Surrogate-model predictions

| crystal | functional | remark | result |
|---|---|---|---|
| cubic TiRu(110)/CrB-type tantalum monoboride (010) stack | ML-estimated r2SCAN+rVV10 | - | work of separation per unit area 5.27 J m-2 |
| cubic scandium trialuminide (100)/tetragonal tungsten monoboride (001) stack | ML-estimated r2SCAN+rVV10 | - | work of separation per unit area 3.42 J m-2 |
| tetragonal cadmium tin phosphide (110)/cubic gallium arsenide (110) stack | ML-estimated r2SCAN+rVV10 | - | work of separation per unit area 1.66 J m-2 |
| Fm-3m SrS(100) on I41/a CaWO4(001) | ML-estimated r2SCAN+rVV10 | - | work of separation per unit area 0.44 J m-2 |
| monoclinic tantalum oxynitride (100)/cubic sodium chloride (110) stack | ML-estimated r2SCAN+rVV10 | - | work of separation per unit area 0.62 J m-2 |
| α-Ta(100)/cubic TiIr₃(110) stack | ML-estimated r2SCAN+rVV10 | - | work of separation per unit area 6.01 J m-2 |
| half-Heusler niobium iron antimonide (110)/orthorhombic Rb₂P₃(111) stack | ML-estimated r2SCAN+rVV10 | - | work of separation per unit area 1.33 J m-2 |
| Cu3Au-type HfIr₃(100)/cubic LaPt₂(100) stack | ML-estimated r2SCAN+rVV10 | - | work of separation per unit area 4.16 J m-2 |
| tetragonal trinickel phosphide (101)/trigonal V₆C₅(0001) stack | ML-estimated r2SCAN+rVV10 | - | work of separation per unit area 4.23 J m-2 |
| cubic V₃Sn(110)/trigonal silica(01-11) stack | ML-estimated r2SCAN+rVV10 | this method failed a lab check: work of separation | work of separation per unit area 2.63 J m-2 |
| tetragonal barium orthoplumbate (001)/cubic NbRuSb(110) stack | ML-estimated r2SCAN+rVV10 | - | work of separation per unit area 2.47 J m-2 |
| CaF2-type nickel disilicide (111)/CrSi2-type niobium digermanide (0001) stack | ML-estimated r2SCAN+rVV10 | - | work of separation per unit area 2.4 J m-2 |
| tetragonal NbRu(111)/antifluorite potassium telluride (110) stack | ML-estimated r2SCAN+rVV10 | this method failed a lab check: work of separation | work of separation per unit area 1.15 J m-2 |
| Fe2P-type palladium silicide (10-10)/orthorhombic zinc germanium nitride (100) stack | ML-estimated r2SCAN+rVV10 | this method failed a lab check: work of separation | work of separation per unit area 2.51 J m-2 |
| WC-type zirconium monotelluride (11-20)/trigonal palladium thiophosphate (0001) stack | ML-estimated r2SCAN+rVV10 | this method failed a lab check: work of separation | work of separation per unit area 0.8 J m-2 |
| cubic gallium antimonide (111)B/rhombohedral Ca₂AsI(0001) stack | ML-estimated r2SCAN+rVV10 | - | work of separation per unit area 0.27 J m-2 |
| vanadium pentoxide (001)–nickel monoaluminide (110) interface | ML-estimated r2SCAN+rVV10 | this method failed a lab check: a work of adhesion's change between two substrates | interface separation energy 1.36 J m-2 |
| face-centered cubic platinum(100)/triclinic calcium pyrovanadate (001) stack | ML-estimated r2SCAN+rVV10 | this method failed a lab check: work of separation | work of separation per unit area 1.01 J m-2 |
| B2 SmRh(110)/trigonal lithium hexafluorozirconate (10-10) stack | ML-estimated r2SCAN+rVV10 | this method failed a lab check: work of separation | work of separation per unit area 0.83 J m-2 |
| tetragonal boron arsenate (100)/tetragonal platinum(II) sulfide (110) stack | ML-estimated r2SCAN+rVV10 | - | work of separation per unit area 0.43 J m-2 |
| ε-Ni₃N(0001)/hexagonal nickel antimonide (0001) stack | ML-estimated r2SCAN+rVV10 | - | work of separation per unit area 3.61 J m-2 |
| Cmcm Hf3AlN(001) on P63/mmc Tb(10-10) | ML-estimated r2SCAN+rVV10 | - | work of separation per unit area 2.78 J m-2 |
| I41/amd SrCu2O2(100) on P63mc AlN(11-20) | ML-estimated r2SCAN+rVV10 | - | work of separation per unit area 2.61 J m-2 |
| cubic Sc₃InN(100)/tetragonal Ta₃B₂(110) stack | ML-estimated r2SCAN+rVV10 | - | work of separation per unit area 3.75 J m-2 |